A fitted model's guesses for possibly hypothetical materials:

CsKBeBr4 (P21/m)
functional: ML-r²SCAN+rVV10 shifted to the HSE06 gap
ideal solar cell efficiency η (thickness L = 0.5 μm, direct absorption): 0.0 %

CsLi7P4O14 (P-1, triclinic)
functional: ML-r²SCAN shifted to the HSE06 gap
ideal solar cell efficiency η (thickness L = 0.5 μm, direct absorption): 0.0 %

WZrO5 (C2/m, monoclinic)
functional: ML-r²SCAN shifted to the HSE06 gap
ideal solar cell efficiency η (thickness L = 0.5 μm, direct absorption): 0.1 %

NiBiLiO4 (P63, hexagonal)
functional: ML-r²SCAN shifted to the HSE06 gap
ideal solar cell efficiency η (thickness L = 0.5 μm, direct absorption): 15.6 %

Ba2ZnHfS5 (Cmc21)
functional: ML-r²SCAN+rVV10 shifted to the HSE06 gap
ideal solar cell efficiency η (thickness L = 0.5 μm, direct absorption): 11.9 %

SnMgRbCsCl6 (P63/mmc, hexagonal)
functional: ML-r²SCAN+rVV10 shifted to the HSE06 gap
ideal solar cell efficiency η (thickness L = 0.5 μm, direct absorption): 0.0 %

C20H15NS (P21, monoclinic)
functional: ML-r²SCAN+rVV10 shifted to the HSE06 gap
ideal solar cell efficiency η (thickness L = 0.5 μm, direct absorption): 1.7 %

Am3Mg2As3O14 (R-3m, rhombohedral)
functional: ML-r²SCAN shifted to the HSE06 gap
ideal solar cell efficiency η (thickness L = 0.5 μm, direct absorption): 4.4 %

Ga3UCa4O12 (I4/mmm, tetragonal)
functional: ML-r²SCAN+U shifted to the HSE06 gap
ideal solar cell efficiency η (thickness L = 0.5 μm, direct absorption): 0.4 %

AlTbSr2O5 (I4/mcm, tetragonal)
functional: ML-r²SCAN shifted to the HSE06 gap
ideal solar cell efficiency η (thickness L = 0.5 μm, direct absorption): 0.0 %

Na2RbFrPo2H6Cl6 (P312, trigonal)
functional: ML-r²SCAN shifted to the HSE06 gap + SOC
ideal solar cell efficiency η (thickness L = 0.5 μm, direct absorption): 2.4 %

BiTi2O6 (P-1)
functional: ML-r²SCAN+rVV10 shifted to the HSE06 gap
ideal solar cell efficiency η (thickness L = 0.5 μm, direct absorption): 14.3 %

CrNaK2Se3 (Cmme, orthorhombic)
functional: ML-r²SCAN+U shifted to the HSE06 gap
ideal solar cell efficiency η (thickness L = 0.5 μm, direct absorption): 22.0 %

ZnCuLaAs2 (P3m1, trigonal)
functional: ML-r²SCAN shifted to the HSE06 gap
ideal solar cell efficiency η (thickness L = 0.5 μm, direct absorption): 7.8 %

C8H20Br2VSe6 (P-1, triclinic)
functional: ML-r²SCAN+rVV10 shifted to the HSE06 gap
ideal solar cell efficiency η (thickness L = 0.5 μm, direct absorption): 6.4 %

C14H16O8Lu (P21)
functional: ML-r²SCAN+rVV10 shifted to the HSE06 gap
ideal solar cell efficiency η (thickness L = 0.5 μm, direct absorption): 0.0 %